Crystal & Space group & System & Method & Remark & Result \\
\hline
Zn3Pd4Ti & P21, monoclinic & - & ML-r2SCAN meta-GGA & - & mean linear thermal expansion at 300 K 13.9 ppm/K \\
BiSr2O6P & Pnma, orthorhombic & - & ML-r2SCAN meta-GGA & without LO-TO splitting & top optical phonon 1082 cm-1 \\
Co15Al13 & R-3 & (01-12) surface & ML-RPBE & - & adsorption energy of H by RPBE -0.61 eV \\
YH2(111)/SrCN2(01-12) contact & - & - & ML-r²SCAN+rVV10 with HSE06 band edges & this method failed a lab check & electron barrier 1.03 eV \\
SrHfAl2 & P4/mmm & - & ML-r2SCAN meta-GGA & - & phonon-limited resistivity at 300 K 26.2 μΩ cm \\
Sn2Tl2Rb & I4/mmm, tetragonal & interchange of one Tl atom and one Sn atom, charge: 0 & ML-r2SCAN meta-GGA & - & energy to exchange two nearby atoms 0.23 eV \\
Os(0001) on Ta2B(101) (CuAl2 type) & - & - & ML-r²SCAN+rVV10 & this method failed a lab check & work of separation 5.39 J/m² \\
RaAl6O20P4 & P-1, triclinic & - & ML-r2SCAN meta-GGA & - & static permittivity 6.30 \\
Hg3Tc on top of amorphous ZrO2 & - & - & ML-r2SCAN meta-GGA & a learned potential made the glass; this method failed a lab check & effective work function 4.12 eV \\
Np5Sn3N & P3m1 & (11-20) surface & ML-DFT (PBEsol) & - & surface energy 1.22 J/m2 \\
amorphous Ge0.67Al0.33Ox & - & - & ML-r²SCAN+rVV10 & a learned potential made the glass & Young's modulus 69 GPa \\
V2TiEuO8(201) & C2, monoclinic & - & ML-r2SCAN meta-GGA & - & work function 4.98 eV \\
V2HgO6 & Ccce, orthorhombic & - & ML-r²SCANh & - & energy of formation -2.02 eV/atom \\
AuCdRbS2 & Cmme, orthorhombic & - & ML-r²SCAN+rVV10 & - & hole mass 0.78 m_e \\
BiCoTi & F-43m, cubic & at a temperature of 300 K & ML-r2SCAN meta-GGA & - & isotopically pure lattice thermal conductivity 18.0 W/(m K) \\
Ta3Ge2(001) & Immm, orthorhombic & - & ML-r2SCAN meta-GGA & - & work function 4.04 eV \\